compound  space group  case  theory  remark  transition level above valence band (0/-1) [eV]
HgBe<sub>2</sub>Te<sub>3</sub>  Cc, No. 9  mercury-on-tellurium antisite defect  ML-r²SCAN with HSE06 band edges  further charges may be stable  1.34
ordered SrZr<sub>0.75</sub>Ti<sub>0.25</sub>O<sub>3</sub>  P-1, No. 2  substitutional lanthanum impurity at the zirconium site  ML-r²SCAN with HSE06 band edges  further charges may be stable  0.92